Neural-network predictions for real and hypothetical materials (not first-principles results).

AsCu$_{3}$O$_{4}$ (I-42m); ML-r²SCAN; predicted band gap 0.0 eV
lithium cadmium oxide LiCdO$_{2}$ (P3m1); ML-r2SCAN+U+rVV10; predicted band gap 0.3 eV
Bi3RuCl4 (Pnma); ML-r²SCAN; predicted band gap 0.4 eV
F$_{4}$H$_{4}$N$_{2}$O$_{4}$Se (P2$_{1}$); ML-r2SCAN+rVV10; predicted band gap 4.1 eV
francium indium sulfide FrInS$_{2}$ (I4/mcm); ML-r2SCAN+rVV10; predicted band gap 2.7 eV
CuMnO$_{8}$Pt$_{2}$Ra$_{2}$ (Pmmm); ML-r2SCAN+U; predicted band gap 0.0 eV
C$_{8}$H$_{7}$Br$_{2}$ClO (P2$_{1}$/c); ML-r2SCAN+rVV10; predicted band gap 3.5 eV
F$_{4}$GeH$_{3}$InN$_{2}$ (P-1); ML-TASK; predicted band gap 5.1 eV